{"compound": "ZnCu2Ru4", "space_group": "P4/nbm, #125", "system": "Cu vacancy diffusion, path: the easiest", "method": "ML-r2SCAN on a learned potential's paths", "Em [eV]": 1.04}
{"compound": "Na8As2Te", "space_group": "Pmmn", "system": "Na migration by the vacancy mechanism, charge: 3, path: the easiest", "method": "ML-HSE06 on a learned potential's paths", "Em [eV]": 0.14}
{"compound": "Li6MnO4", "space_group": "P42/nmc, #137", "system": "Mn vacancy diffusion, ion charge: 2, path: the easiest", "method": "ML-HSE06 on a learned potential's paths", "Em [eV]": 1.18}
{"compound": "Al2Co4O9", "space_group": "P21212, #18", "system": "Co vacancy diffusion, ion charge: 3, path: the easiest", "method": "ML-r2SCAN on a learned potential's paths", "Em [eV]": 2.22}
{"compound": "Ba8Sr3", "space_group": "C2/m, #12", "system": "Sr_i migration, path: the easiest", "method": "ML-r2SCAN on a learned potential's paths", "Em [eV]": 0.33}
{"compound": "SnGe2Te3", "space_group": "Cm", "system": "Sn migration by the vacancy mechanism, charge: 3, path: the easiest", "method": "ML-HSE06 on a learned potential's paths", "Em [eV]": 1.38}
{"compound": "RbThTe2F", "space_group": "P21/m", "system": "Rb migration by the interstitial mechanism, charge: 1, path: the easiest", "method": "ML-r2SCAN+rVV10 on a learned potential's paths", "Em [eV]": 0.23}
{"compound": "bixbyite-type bismuth oxide", "system": "O vacancy diffusion, ion charge: -2, path: the easiest", "method": "ML-HSE06 on a learned potential's paths", "Em [eV]": 0.64}
{"compound": "strontium molybdate", "space_group": "P-4m2, #115", "system": "Sr_i migration, ion charge: 2, path: the easiest", "method": "ML-HSE06 on a learned potential's paths", "Em [eV]": 0.33}
{"compound": "CsSi3BP4", "space_group": "Pbcm, #57", "system": "B_i migration, ion charge: 3, path: the easiest", "method": "ML-r2SCAN+rVV10 on a learned potential's paths", "Em [eV]": 0.85}
{"compound": "AgPtAsO6", "space_group": "P-31c, #163", "system": "O_i migration, path: the easiest", "method": "ML-r2SCAN on a learned potential's paths", "Em [eV]": 0.85}
{"compound": "C7H8ClNO6", "space_group": "P-1, #2", "system": "C_i migration, ion charge: 2, path: the easiest", "method": "ML-r2SCAN on a learned potential's paths", "Em [eV]": 0.73}